| compound | symmetry | case | method | remark | result |
|---|---|---|---|---|---|
| non-crystalline Se-Ge-Ga (32 at.% Ge and 9 at.% Ga, balance Se) | - | - | ML-r2SCAN+rVV10 | a learned potential made the glass | per-atom formation energy -0.27 eV atom⁻¹ |
| Cr3Fe9Co3Ni2Rh27 | C2/m | (10-1) surface | ML-r²SCAN | - | surface energy γ 2.47 J m⁻² |
| Sr2HfO4 | P21/c | O vacancy | ML-HSE06 | further charges may be stable | (0/1-) CTL above the VBM 5.44 eV |
| monolayer WS2 on AuIn2(111) | - | - | ML-r2SCAN+rVV10 | - | work per unit area to rigidly separate the interface 0.40 J m⁻² |
| amorphous Al41Si31Zr16Hf12 oxide | - | - | ML-r2SCAN+rVV10 | a learned potential made the glass | per-atom formation energy -3.25 eV atom⁻¹ |
| PbZrO3(001) [Pbam] deposited on SrSiO3(100) [C2/c], fit 2 | - | - | ML-r2SCAN+rVV10 | this method failed a lab check | W_sep 1.26 J m⁻² |
| Zr3TiO8 | I-42m | - | ML-r²SCAN | - | optical dielectric constant calculated with r2SCAN 5.24 |
| BaTiO3/LaScO3 heterojunction, coherently strained to (001)-oriented AgTa0.25Nb0.75O3 | - | - | an ML model of a dielectric-dependent hybrid + spin-orbit coupling | this method failed a lab check | valence-band offset (BaTiO3 minus LaScO3) 0.21 eV |
| YSc3O6 | P2_1/m, #11 | Ga on the Sc site | ML-r2SCAN with HSE06 band edges | further charges may be stable | (0/1-) CTL above the VBM 4.31 eV |
| BaZn7O8 | P3m1, #156 | - | ML-r²SCAN | - | static k value 11.4 |
| non-crystalline S-Ga-Si (26 at.% Ga and 15 at.% Si, balance S) | - | - | an ML model of a learned potential | - | ρ 2.69 g/cm3 |
| Zn4CoAu | C2/c, #15 | - | ML-r²SCAN | - | estimated Eg 0.00 eV |
| 1L-SnSe2 supported on RuAl(110) | - | - | ML-r2SCAN+rVV10 with HSE06 band edges | this method failed a lab check | n-type SBH 0.35 eV |
| TlLa5Se8 | I-4, #82 | - | ML-r2SCANh | - | estimated Eg 2.24 eV |
| Ba6Zn4Bi5Sb13 | P-6, #174 | - | ML-HSE06 | - | estimated Eg 0.00 eV |
| ordered CdTe0.5Se0.5 | Pmc2_1, #26 | - | ML-r2SCAN+rVV10 | - | bulk modulus B0 47.0 GPa |
| KMg4SbTe3 | P-3m1, #164 | - | ML-r²SCAN | - | me* 0.35 m0 |
| TiAl(101) on top of LaGaO3(010) | - | - | ML-r2SCAN+rVV10 | this method failed a lab check | W_sep 3.07 J m⁻² |
| PtAs2(110) [Pa-3] on top of ZrO2(110) [Fm-3m] | - | - | ML-r2SCAN+rVV10 with HSE06 band edges | - | valence-band offset (PtAs2 minus ZrO2) 2.86 eV |
| La8MgCd3Se16 | P-4m2, #115 | neutral Se vacancy defect, Se-rich limit | ML-r2SCAN+rVV10 | - | formation enthalpy 2.91 eV |
| Mg2CdIn2Se6 | C2/m, #12 | - | ML-r2SCAN+rVV10 | without LO-TO splitting | top zone-centre optical mode 257 cm-1 |
| Ni2In3/GaP(001) Schottky junction | - | - | ML-r²SCAN | - | areal energy density of the interface 0.96 J m⁻² |
| BiAl0.5Sc0.5O3/Ba0.5Ca0.5HfO3 heterojunction, coherently strained to (001)-oriented SrSn0.75Ti0.25O3 | - | - | an ML model of a dielectric-dependent hybrid + spin-orbit coupling | this method failed a lab check | conduction-band offset (Ba0.5Ca0.5HfO3 minus BiAl0.5Sc0.5O3) 1.59 eV |
| Cd3Ga3Ni6As3P2S3 | Pm, #6 | - | ML-r2SCAN+rVV10 | - | formation energy -0.40 eV atom⁻¹ |